Machine-learning estimates, not calculations

* baddeleyite-type HfO₂, Nb_Hf–Niᵢ: estimated HSE06 (remark: shallow levels aren't counted) charge-state transition level (3+/2+) under the CBM 3.65 eV